# Estimates from a network trained on simulations for known or invented materials

compound, symmetry, system, theory, remark, result
Ta(Bi) alloy at 450 K, -, -, ML-r²SCAN, -, grain boundary segregation free energy -0.8 eV
lead(111) in contact with titanium dioxide (101) (rutile type), -, -, ML-r2SCAN+rVV10, this method failed a lab check, interface separation energy 0.5 J/m²
NaMn3As4, "R-3m, rhombohedral", (0001) face, ML-RPBE, -, DFT-RPBE adsorption energy E_ads of N 1.3 eV
SrVNiAs2, I-4m2, -, ML-r²SCAN, -, bulk modulus K 66 GPa
amorphous Hf0.6Y0.4O1.8 on 4H-SiC, -, -, ML-r2SCAN with hybrid band edges, a learned potential made the glass; this method failed a lab check, conduction-band edge of Hf0.6Y0.4O1.8 above that of 4H-SiC 0.6 eV
niobium diarsenide (001) contact to thallium bismuth telluride (10-14), -, -, ML-r2SCAN+rVV10 with HSE06 band edges, this method failed a lab check, n-type barrier height -0.3 eV
BaV4O9, "P4/n, tetragonal", -, ML-r2SCAN+U, without LO-TO splitting, highest optical phonon frequency at Γ 1033 cm⁻¹
La3SbTe2, P-3m1, -, ML-r2SCAN+rVV10, -, estimated band gap Eg 0.0 eV
Te8C, "Fm-3m, cubic", -, ML-r²SCAN, -, estimated band gap Eg 0.0 eV
SmSeBr, P4/nmm, "(100) surface, from the bulk band edges", ML-HSE06, 4f levels left out, IP 6.0 eV
AgSeO2, "P2/m, monoclinic", O vacancy (V_O), ML-DD-RSH-CAM, further charges may be stable, E(0/-) - E_VBM 2.2 eV
Rh4SiO8, "P-1, triclinic", (10-1) face, ML-r2SCAN+rVV10, -, IP 5.3 eV